{"formula": "Co(0001)/Sr-terminated SrZrO₃(101) interface", "xc": "ML-r²SCAN+rVV10 with HSE06 band edges", "n-type Schottky barrier [eV]": 1.70}
{"formula": "amorphous SiAlON (30.5 at.% Si, 10.7 at.% Al, 22.3 at.% O and 36.5 at.% N)", "xc": "ML-r²SCAN with HSE06's shift", "remark": "a learned potential made the glass; this method failed a lab check", "predicted optical band gap (Tauc) [eV]": 4.99}
{"formula": "Hf(0001)/LaAlO₃(101̄0) interface", "xc": "ML-r²SCAN+rVV10 with HSE06 band edges", "n-type Schottky barrier [eV]": 1.23}
{"formula": "amorphous yttrium silicon tantalum oxide (Si/(Y+Si+Ta) = 0.35, Ta/(Y+Si+Ta) = 0.09)", "xc": "an ML model of a learned potential", "density [g/cm3]": 4.62}
{"formula": "CaMnGa₄", "sg": "Pmma", "xc": "ML-r²SCAN", "heat of formation [eV per atom]": -0.32}
{"formula": "Sr₃InB₃PtO₁₁", "sg": "C2/m", "xc": "ML-r²SCAN+U+rVV10", "G-modulus [GPa]": 50}
{"formula": "amorphous Ga-As-Ge (31 at.% As and 25 at.% Ge, balance Ga)", "xc": "ML-r²SCAN+rVV10", "remark": "a learned potential made the glass", "energy of formation [eV per atom]": -0.06}
{"formula": "GaSb/Al₀.₆₈₇₅Ga₀.₃₁₂₅As₀.₄₃₇₅P₀.₅₆₂₅ heterostructure grown on AlP(001)", "xc": "ML-HSE06 with spin–orbit coupling", "remark": "this method failed a lab check", "electron barrier from the first layer into the second layer [eV]": 0.06}
{"formula": "LaOS(201) on triclinic HfZrO₄(110) [baddeleyite (110)]", "xc": "ML-r²SCAN+rVV10 with HSE06 band edges", "hole barrier from the film into the substrate [eV]": 2.47}
{"formula": "Th₄ZrSn₆O₂₂", "sg": "P1̄", "xc": "ML-r²SCAN", "K_0 [GPa]": 181}
{"formula": "NiSi₂ contact to diamond(111)", "xc": "ML-r²SCAN with HSE06 band edges", "remark": "this method failed a lab check", "n-type Schottky barrier [eV]": 4.38}
{"formula": "Sr₇Ag₁₆CuO₁₆", "sg": "C2/m", "xc": "ML-HSEsol", "predicted bandgap [eV]": 1.83}
{"formula": "Nb", "case": "single tantalum impurity atom", "xc": "ML-r²SCAN", "heat of solution ΔH_sol from the pure element [eV]": -0.01}
{"formula": "Ba₂CoSn₃", "sg": "P2₁/c", "xc": "ML-r²SCAN", "predicted bandgap [eV]": 0.00}
{"formula": "Hf2AlPd", "sg": "P4/mmm", "xc": "ML-r²SCAN", "heat of formation [eV per atom]": -0.49}
{"formula": "HoTiFe(301) slab", "sg": "Imma", "xc": "ML-r²SCAN", "WF [eV]": 3.21}